Surrogate-model predictions

antifluorite Rh2P(100) deposited on tetragonal Pd4Se(100) | ML-r²SCAN+rVV10 | ideal work of separation (W_sep) 3.6 J/m²
Nb(110) on C40-type TaSi2(11−21) | ML-r²SCAN+rVV10 (remark: this method has passed no lab check, and failed one on pairs that react) | separation work 4.2 J/m²
orthorhombic FeB(110) deposited on chalcopyrite CuAlTe2(110) | ML-r²SCAN+rVV10 (remark: this method failed a lab check: work of separation) | ideal work of separation (W_sep) 1.4 J/m²
P-3m1 Ag2F(01-11) on P42/mnm ZnF2(100) | ML-r²SCAN+rVV10 (remark: this method failed a lab check: work of separation) | ideal work of separation (W_sep) 0.6 J/m²
R-3c Cr2O3(10-11) on Fm-3m KCl(100) | ML-r²SCAN+rVV10 | ideal work of separation (W_sep) 0.5 J/m²
hexagonal WC(10-10) deposited on hexagonal NbSi2(10-10) | ML-r²SCAN+rVV10 | ideal work of separation (W_sep) 3.6 J/m²
Im-3m Ta(100) on P4/mcc NbTe4(100) | ML-r²SCAN+rVV10 | ideal work of separation (W_sep) 2.8 J/m²
rhombohedral Ni3Se2(10-11) deposited on ε-Cu15Si4(100) | ML-r²SCAN+rVV10 | ideal work of separation (W_sep) 1.7 J/m²
A15 Nb3Te(110) deposited on orthorhombic Sc2S3(001) | ML-r²SCAN+rVV10 (remark: this method failed a lab check: work of separation) | ideal work of separation (W_sep) 2 J/m²
cubic AuZn(110) deposited on D8m W5Si3(110) | ML-r²SCAN+rVV10 | ideal work of separation (W_sep) 3.2 J/m²
CrB-type NiB(010) deposited on orthorhombic TiGe2(111) | ML-r²SCAN+rVV10 | ideal work of separation (W_sep) 2.1 J/m²
CsCl-type HoRh(110) deposited on L12 TmIn3(100) | ML-r²SCAN+rVV10 | ideal work of separation (W_sep) 2.4 J/m²
Fd-3m LuRh2(100) on Pm-3m NdZn(100) | ML-r²SCAN+rVV10 | ideal work of separation (W_sep) 3.7 J/m²
Ir(111) on TiAl-terminated antiperovskite-type Ti3AlC(111) | ML-r²SCAN+rVV10 (remark: this method has passed no lab check, and failed one on pairs that react) | separation work 5.9 J/m²
orthorhombic CrB(021) deposited on cubic PrB6(111) | ML-r²SCAN+rVV10 | ideal work of separation (W_sep) 4 J/m²
body-centered cubic Nb(110) deposited on orthorhombic Cr3C2(001) | ML-r²SCAN+rVV10 | ideal work of separation (W_sep) 5.3 J/m²